Approximate values: calculated results with some random noise added.

Turning to a fluorine interstitial next to a magnesium atom occupying a gallium lattice site in alpha-gallium mononitride (remark: Mg_Ga–F_i can rearrange into a lower defect; F_i can rearrange into a lower defect), the approximate hybrid DFT (HSE06) pairing energy for Fermi level at the conduction band minimum (positive = bound) amounts to about 0.4 eV.
Approximate hybrid DFT (HSE06) | iron substituted for aluminum or gallium at the interface between Al0.5Ga0.5As and the GaAs(001) substrate (1.56×10¹⁴ per cm²) | shift in band alignment of Al0.5Ga0.5As with respect to GaAs | 0.01 eV
Turning to a tungsten atom occupying a hafnium lattice site next to a strontium atom occupying a hafnium lattice site in monoclinic hafnium(IV) oxide (remark: the host may rearrange around Sr_Hf(0)), the approximate hybrid DFT (HSE06) pairing energy for neutral pair from neutral constituents (positive = bound) amounts to 4.9 eV.
For the metastable (-/0) CTL above the VBM of a hydrogen interstitial next to an oxygen atom occupying a carbon lattice site in 4H-carborundum, approximate DFT (r2SCAN) yields 2.95 eV.
Within approximate DFT (r2SCAN), the pairing energy for V_O (q = 0) + V_O (q = 0) -> (V_O-V_O) (q = 0) (positive = bound) for an oxygen divacancy in periclase (magnesium monoxide) comes to 0.14 eV.
In this work, the pairing energy for neutral pair from neutral constituents (positive = bound) for a nitrogen vacancy next to a phosphorus atom occupying a nitrogen lattice site in wurtzite gallium mononitride (No. 186) at the approximate hybrid DFT (HSE06) level is 1.25 eV.
Note on Sb substituting for Si in plane 4 (site 1, 4 Si neighbors) at the a-Mo0.33Si0.67/Si interface, sample 2: ΦBn shift with approximate r2SCAN (Ansatz, on VASP's structure, spin orbit: False) is about -0.68 eV.
Property: (2+/3+) CTL above the VBM; system: a tungsten atom occupying an indium lattice site in indium gallium zinc oxide (No. 10, an ordered alloy) (remark: W_In(+3) may not be converged); approximate PBE0 value: 2.00 eV.
The approximate dielectric-dependent hybrid with spin–orbit coupling functional places the Ev(CaZr0.5Sn0.5O3) - Ev(SrZrO3) for CaZr0.5Sn0.5O3/SrZrO3 on KTaO3(001) at -0.16 eV.
